# Surrogate-model predictions for real and hypothetical materials

With ML-r²SCAN, we obtain for Ca3GeO5 in P63mc a highest figure of merit for piezoelectric energy harvesting of 4.1 GPa.

With ML-r2SCAN+rVV10 and r2SCAN, we obtain for CdMg3Te4 in P222 a polaron effective mass mp* (holes) of 1.0 m_e.

With ML-r²SCAN, we obtain for Hf2PrF11 in Ibam a Fröhlich electron-phonon coupling parameter for holes of 15.

With ML-r²SCAN, we obtain for Sr2Sc13 in P-1 a single-crystal elastic constant C12 of 24 GPa.